Properties predicted by machine learning:

Ag(111)/wurtzite-structured AlN(11−20) | ML-r2SCAN+rVV10 (remark: this method failed a lab check) | work of interfacial separation per unit area 1.2 J/m2
amorphous SiO2/HfO2 with a mixed-oxide dipole layer (75% Ti, 25% P) | ML-r2SCAN (remark: a learned potential made the glass; this method failed a lab check; the HfO2 is largely crystalline) | ΔVt -0.21 V
CaZn2F6 in Pbcn, (010) surface | ML-r2SCAN | VBM depth below vacuum 8.1 eV
Zr(0001)/Gd3GaO6(110) | ML-r2SCAN+rVV10 with HSE06 band edges (remark: this method failed a lab check; 4f levels left out) | electron Schottky barrier 1.3 eV
NbSb in P63/mmc | ML-r2SCAN | bulk modulus 124 GPa
Sc (scandium) in R-3m, dilute W impurity | ML-r2SCAN+rVV10 | enthalpy of solution from the pure element 1.3 eV
NaLiMgCdAs2 in P-4m2 | ML-r2SCAN | high-frequency dielectric constant ε∞ 9
XeF3(11-1) with a ZrS2(0001) overlayer | ML-r2SCAN+rVV10 with HSE06 band edges | ΔEv (ZrS2 relative to XeF3) 2.3 eV